Estimates for ideal, clean interfaces

| Compound | Theory | Separation work [J m-2] |
|---|---|---|
| tetragonal MnPd(101)/hexagonal praseodymium(0001) stack | surrogate r2SCAN+rVV10 | 2.7 |